{"formula": "GdAsS4", "sg": "Cmc21", "case": "(010) surface", "xc": "ML-r2SCAN+rVV10", "surface formation energy [J m⁻²]": 0.18}